Source of all values: a machine-learned model estimating the named method's output, not calculations or measurements. Some random noise has been added.

With exchange and correlation described by ML-predicted HSE, the attachment energy (one extra neutral interstitial joining a neutral cluster, positive if bound) for the Mn_i defect attached to the Sn4V complex in α-germanium is 2.0 eV.
Entry for an overlayer of Os (0001) on RuSi (110) (caesium chloride structure) with 1.2e15 atoms/cm² of C at the buried interface (remark: this method has passed no lab check, and failed one on pairs that react): ML-predicted r²SCAN+rVV10 relaxed work of adhesion = 3.4 J/m2.
For a system consisting of Ag (111) on TaN-terminated Ta2N (-12-11) (ε-Fe2N structure) with a sheet density of 1.1e15 H atoms per cm² where the two meet (remark: this method has passed no lab check, and failed one on pairs that react), the ML-predicted r²SCAN+rVV10 work of separation is about 1.2 J/m2.
At the ML-predicted r²SCAN level, the interface segregation energy (referenced to the dopant inside the semiconductor, negative if the best interface site attracts it) for an extra Pd atom between lattice sites in the interfacial region of IrGe (MnP type)/SiGe (110) (remark: an idealized interface) is about -1.73 eV.
For Mo2C (101) (ζ-Fe2N structure) covered first with Cr at 0.92 monolayer coverage and then with Mo (110) (remark: not checked against measurements), the ML-predicted r²SCAN relaxed work of adhesion is about 4.84 J/m2.
The short answer is that the ML-predicted r²SCAN+rVV10 relaxed interfacial work of separation for the Au (111)/SiC (110) (zinc blende structure) stack with 7.5 Ti atoms per square nanometre between the layers (remark: this method failed its lab check) is about 3.7 J/m2.
The predicted binding energy (cost of moving the two defects far apart, all species neutral) for the N adatom and a single Fe atom replacing W side by side in single-layer WS2, using ML-predicted HSE, is 1.07 eV.
Evaluating the interfacial work of separation (both surfaces relaxed, impurity retained by the one that binds it more strongly) for the Pb (111)/TaN (10-10) (tungsten carbide structure) boundary decorated with 8.3 atoms of Mg per square nanometre (remark: this method has passed no lab check, and failed one on pairs that react) with ML-predicted r²SCAN+rVV10 gives about 1.70 J/m2.
Question: For the F interstitial held at a vacant site bordered by three In in substitutional positions in diamond cubic Si (Fd-3m), what is the neutral-interstitial binding energy in ML-predicted HSE? Answer: 2.2 eV.
The ML-predicted r²SCAN bulk-to-interface segregation energy for the S_Si substitutional defect at an interface site in the NbNi3/Si (111) stack (remark: an idealized interface) is -2.6 eV.
Our ML-predicted r²SCAN estimate of the minimum segregation energy (interface minus semiconductor interior, at the most favourable site) for Co at an interstitial site at the boundary between SiGe (100) and a film of La (fcc) (remark: an idealized interface) is about -1.9 eV.
Property: best-site segregation energy; system: a single Zr interstitial where NiB meets Ge (110) (remark: an idealized interface); ML-predicted r²SCAN value: -3.1 eV.
